Properties predicted by machine learning for known or invented materials.

| Compound | Space group | Method | CBM effective mass [m0] |
|---|---|---|---|
| La2HfSF8 | P21/c | ML-r²SCAN | 21.4 |
| C4KO6Rb3S2 | Pc | ML-r²SCAN | 4.9 |